| Compound | Space group | Case | Functional | Remark | Result |
|---|---|---|---|---|---|
| tetragonal Ta4CoNi(100) surface | I422 | - | ML-r2SCAN | - | work function 4.2 eV |
| Lu3Al3Cr2Ir8Ru8 | I-4 | - | ML-r2SCAN | - | bulk modulus 238 GPa |
| hexagonal Y3ScBi4Te12 | P-6c2 | - | ML-TASK | - | estimated band gap 1.5 eV |
| tetragonal Co20Si3SnAs2P6 | P42mc | - | ML-r2SCAN+rVV10 | - | plasma frequency 2.1 eV |
| amorphous Ge-Ca-Ga (41 at.% Ca and 15 at.% Ga, balance Ge) | - | - | ML-r2SCAN+rVV10 | a learned potential made the glass | Young's modulus 51 GPa |
| Ir | Fm-3m | dilute Sc solute | ML-r2SCAN | - | heat of solution from its element -2.4 eV |
| Ni3Se2 (10-11)/MoN (11-20) interface | - | - | ML-r2SCAN+rVV10 | this method failed a lab check | work of separation 2.0 J/m² |
| monoclinic La9Fe2Ni4O30 | C2/m | - | ML-HSE06 | - | estimated band gap 0.1 eV |
| amorphous Si34.4Mg2.6O46N17 | - | - | ML-HSE06 | a learned potential made the glass | estimated gap with tail states 4.7 eV |
| Fm-3m Au(111) on I-42d AgAlTe2(103) | - | - | ML-r2SCAN+rVV10 with HSE06 band edges | this method failed a lab check | electron barrier 1.3 eV |
| F in Au at 900 K | - | - | ML-r2SCAN | - | free energy of segregation to grain boundaries -0.4 eV |
| orthorhombic La6Rh5Cu(111) surface | Cmmm | - | ML-r2SCAN | - | work function 2.7 eV |